ML estimates for known or invented materials (not first-principles results)

ML-r²SCAN gives triclinic In31RuO32(10-1) in No. 1 a surface energy σ of 0.72 J/m2. ML-r²SCAN gives largely disordered TcZr on a ZrO2 substrate (remark: a learned potential made the glass) an unrelaxed work of separation of 4.26 J/m2.